Estimates for ideal, clean interfaces

Na2O(110) with an Y6WO12(01-12) overlayer / estimated r²SCAN+rVV10 / interfacial work of separation: 1.6 J m-2
Ge(111) with a SrY2O4(100) overlayer / estimated r²SCAN+rVV10 / interfacial work of separation: 1.1 J m-2
P63/mmc Nd(0001) on P63/mmc Sr(10-10) / estimated r²SCAN+rVV10 / interfacial work of separation: 1.1 J m-2
SbI3(01-12) with a MnPt(110) overlayer / estimated r²SCAN+rVV10 (remark: this method failed a lab check: work of separation) / interfacial work of separation: 1.2 J m-2
K2Se(111) with a CuTe(001) overlayer / estimated r²SCAN+rVV10 (remark: this method failed a lab check: work of separation) / interfacial work of separation: 0.2 J m-2
BaSe3(001) with a SbI3(10-11) overlayer / estimated r²SCAN+rVV10 / interfacial work of separation: 0.4 J m-2
GeSe(001) with a SiGe(110) overlayer / estimated r²SCAN+rVV10 / interfacial work of separation: 1.2 J m-2
CdF2(111) with an In(110) overlayer / estimated r²SCAN+rVV10 (remark: this method failed a lab check: work of separation) / interfacial work of separation: 0.5 J m-2